Subject: Al0.98B0.02N ML-estimated E_g
Hi, the value is 6.8 eV.